* tetragonal MnPt (110) on orthorhombic NaMgF3 (101): ML-r²SCAN+rVV10 with HSE06 band edges (remark: this method failed a lab check) Schottky barrier height for electrons 3.4 eV
* Ru (11-20) contact to 1L-GeS: ML-r²SCAN+rVV10 with HSE06 band edges (remark: this method failed a lab check) Schottky barrier height for electrons 0.9 eV
* bilayer LuBiTe3: ML-r²SCAN+rVV10 (remark: this method failed a lab check) work of adhesion (Wad) 0.28 J/m2
* Mo3NiZn2LuY2O12 in #31: ML-r²SCAN+U hole mass 7 m_0
* Cu2Ga10InMg6Ce in #187: ML-r²SCAN unscreened plasma frequency 4.4 eV
* LiZnLa2 intermetallic in #225, (100) surface plane: ML-r²SCAN E_surf 0.8 J/m2
* ordered KAlSe0.5S1.5 in #5: ML-r²SCAN low-frequency dielectric constant 8
* BaSi6 on β-Ga2O3(001): ML-r²SCAN interfacial energy σ -1.9 J/m2
* SrCuO2 (strontium copper oxide) in #194: ML-HSE06 estimated energy band gap 1.6 eV
* amorphous Zr–Al–Si (60 at.% Zr, 8 at.% Al and 32 at.% Si): ML-r²SCAN (remark: a learned potential made the glass) ΔEf -0.6 eV per atom
* Pa2Sc2Mg3CaO12 in #1: ML-r²SCAN hole mass 3 m_0
* Ta5Li3N12 (tantalum lithium nitride) in #150, (01-12) surface plane: ML-r²SCAN E_vac − E_VBM 4.5 eV
* tetragonal SnO (001)/trigonal AgScSe2 (10-12) heterojunction, coincidence cell 2: ML-r²SCAN+rVV10 with HSE06 band edges valence band lineup (SnO measured from AgScSe2) 0.3 eV
* VPd2 on ZnO(0001): ML-r²SCAN interfacial energy σ 0.2 J/m2
* NiPtSi (nickel platinum silicide) in #62, (001) surface plane: ML-r²SCAN r²SCAN ΔE_ads(H) -0.4 eV
* C13H16O4S2 in #4: ML-r²SCAN+rVV10 hole mass 11 m_0